ML estimates for possibly hypothetical materials (not calculations).

[ML-r²SCAN+rVV10] orthorhombic NbNiTe5 (Cmcm): imaginary part of the relative permittivity at 633 nm = 14.4